junction between Ga₀.₁₈₇₅In₀.₈₁₂₅P and Mg₀.₃₁₂₅Hg₀.₆₈₇₅Se, pseudomorphic on InP(110) / ML-HSE06 + SOC (remark: this method failed a lab check) / electron barrier from the first layer into the second layer -0.62 eV
BeSi₂Sb₂ in P1̄ / ML-r2SCAN and r2SCAN+rVV10 / optical dielectric constant 13.7
amorphous Hf40La30Ta18Al12 oxide / ML-r2SCAN+rVV10 (remark: a learned potential made the glass) / E-modulus 110 GPa
InAs (110) with a MoP (101̄1) overlayer / ML-r2SCAN+rVV10 (remark: this method failed a lab check) / ideal work of separation 1.81 J/m^2
PrAs₃O₉ (110) in C222₁, from the bulk band edges / ML-r²SCAN (remark: 4f levels left out) / valence band maximum below the vacuum level 7.52 eV
K8IrO6 in P63cm / ML-r²SCAN / optical dielectric constant 3.21
rhombohedral ScF₃ (112̄0) in R3̄c / ML-r²SCAN / valence band maximum below the vacuum level 10.05 eV
LiGaBr₄ (211) in I4̄ / ML-r2SCAN+rVV10 / valence band maximum below the vacuum level 7.28 eV
TiZn₂Ni₂WO₉ in I4₁md / ML-r2SCAN+U / average linear thermal expansion coefficient at room temperature 7.4 ppm/K
NiRhTe4 in C2/m / ML-r2SCAN+rVV10 / bulk modulus B0 57 GPa
Sc₂NbGe₂ (221) in P4/mbm / ML-RPBE / RPBE-calculated hydrogen adsorption energy ΔE_H* -1.06 eV
Ga₅As₃S₃ in Pmm2, neutral sulfur vacancy, S-rich limit / ML-r²SCAN / energy of formation 2.14 eV